Properties predicted by machine learning for materials that may not exist (not first-principles results)

Compound	Symmetry	Method	Result
Cs2TlTaO4	Imm2, orthorhombic	ML-r2SCAN	hole effective mass m_p* 2.4 m0
ordered Cs1.5Rb1.5MnSb2Se3S3	P21/c, monoclinic	ML-r2SCAN	hole effective mass m_p* 12 m0
C7H13ClN2O	P-1, triclinic	ML-r²SCAN+rVV10, averaged at 300 K	avg. m_h* 8 m0
C13H10N2O4	P21, monoclinic	ML-r²SCAN+rVV10	hole effective mass m_p* 9 m0
Rb3AcV2O8	P-3m1, trigonal	ML-r2SCAN	hole effective mass m_p* 6 m0
Ca14Zn14Cr7GeN34	C2/c, monoclinic	ML-r2SCAN	hole effective mass m_p* 2.6 m0
C6H7N2LiO6	P-1, triclinic	ML-r²SCAN+rVV10	hole effective mass m_p* 10 m0
C14H10Br2HgZn4In2	C2/c, monoclinic	ML-r²SCAN+rVV10	hole effective mass m_p* 2.2 m0